Surrogate-model predictions

Task: estimate the ML-r2SCAN+rVV10 result for Pm-3m CoAl(100) on R32 Ni3Se2(10-11).
Answer: work of separation 3.2 J/m²